Surrogate-model predictions:

When ZrMnCo2Ir2Al2 (space group P-4m2) is calculated with ML-r2SCAN meta-GGA, the spectral width of the hyperbolic regime is 0.00 eV.
When a neutral Ga monovacancy (V_Ga) in BaSrZr₂Zn₂₄Ga₄ (space group No. 160) (Ga-rich) is calculated with ML-r2SCAN meta-GGA, the formation energy before relaxation is 1.0 eV.
We ran ML-r²SCAN+rVV10 with HSE06 band edges on the FeCo(110)/CaGa₂As₂(112̄0) interface (remark: this method failed a lab check) and found that its Schottky barrier Φp is -0.4 eV.
When SnCl₄·8H₂O (space group No. 15) is calculated with ML-HSE06 hybrid DFT, the predicted min. direct gap is 5.1 eV.